# Learned estimates of DFT results for real and hypothetical materials (not simulated directly)

crystal	theory	interfacial dipole [eV]
MgCu₂(111) grown on RuAl₂(001)	ML-r2SCAN+rVV10	-0.08
cubic C(110) grown on Bi₂In₄S₉(001)	ML-r2SCAN+rVV10	0.77
WN(0001) grown on t-HfO₂(100), lattice match 3	ML-r2SCAN+rVV10	2.47
AlGaAs₂(112) [zincblende (110)] grown on trigonal La₂O₃(0001)	ML-r2SCAN+rVV10	1.73